{"compound": "tetragonal Cl5Rb4Tl", "space_group": "I4/m, tetragonal", "method": "ML-r2SCAN+rVV10", "energy separation ΔE to the next valence band [eV]": 1.190}